Values estimated by a neural network for real and hypothetical materials.

Crystal	Symmetry	System	Method	Remark	Result
rhombohedral perovskite praseodymium aluminate(10-14) surface	-	-	ML-r2SCAN+rVV10	4f levels left out	ionization energy 6.68 eV
Ba3(AsO)2(PO4)4	P-1, No. 2	-	ML-DFT-r2SCAN	-	electron effective mass 0.91 electron masses
hafnium tin sulfide (HfSnS4)	C2/m, No. 12	evaluated at temperature T = 300 K	ML-r2SCAN+rVV10	-	isotopically pure lattice thermal conductivity 5.1 W/(m K)
non-crystalline Si0.54Al0.36Y0.1O1.244N0.351	-	-	ML-DFT-HSE06	a learned potential made the glass	predicted gap with tail states 4.66 eV
Pm-3m PrCd(100) on Pnnm RuSb2(101)	-	-	ML-r2SCAN+rVV10 with HSE06 band edges	this method failed a lab check; 4f levels left out	electron barrier 0.33 eV
GaAs1−xPx (x = 0.1875)–In0.6875Al0.125Ga0.1875As0.1875P0.8125 heterointerface, (001) orientation, at the in-plane lattice constant of InP	-	-	ML-HSE06 + SOC	this method failed a lab check	hole barrier from the first layer into the second 0.48 eV
gadolinium rhenium molybdenum oxide (Gd3ReMo6O26)	P4/mmm, No. 123	-	ML-r2SCAN+U+rVV10	-	bulk modulus 39.4 GPa
lithium niobate-type magnesium metagermanate	-	magnesium monovacancy, at the allowed chemical potentials that minimize its formation energy	ML-r2SCAN with HSE06 band edges	further charges may be stable	formation energy with Fermi level in mid gap 2.88 eV